Machine-learning estimates for possibly hypothetical materials:

* C₃₀H₂₂Br₂CuN₂O₁₂ [P1̄]: ML-r2SCAN+rVV10 VB1–VB2 splitting in the spin channel of the VBM 0.393 eV
* Y₂ZnCu₃ [Pmm2]: ML-r²SCAN average interband dielectric loss factor ε″ over the 800–2500 nm band 42.9